the β-(In0.125Ga0.875)2O3/β-(In0.25Ga0.75)2O3 heterojunction grown on β-Al0.25Ga1.75O3(001) was studied in an ML model of a dielectric-dependent hybrid+SOC (remark: this method failed a lab check), where its conduction band offset ΔE_c (positive if lower in the first layer) equals -0.2 eV.

Within an ML model of a dielectric-dependent hybrid+SOC, the LaAl0.5Lu0.5O3/BaZrO3 heterojunction grown on PbZrO3(001) (remark: this method failed a lab check) is found to have a conduction band offset ΔE_c (positive if lower in the first layer) of -1.7 eV.

Within an ML model of a dielectric-dependent hybrid+SOC, the β-Al1.5In0.25Ga0.25O3/β-Al1.25In0.5Ga0.25O3 heterojunction grown on β-In0.25Ga1.75O3(010) (remark: this method failed a lab check) is found to have a conduction band offset ΔE_c (positive if lower in the first layer) of -0.5 eV.

the PbZrO3/Ba0.5Pb0.5SnO3 heterojunction grown on Ba0.5Pb0.5TiO3(001) was studied in an ML model of a dielectric-dependent hybrid+SOC (remark: this method failed a lab check), where its conduction band offset ΔE_c (positive if lower in the first layer) equals -1.0 eV.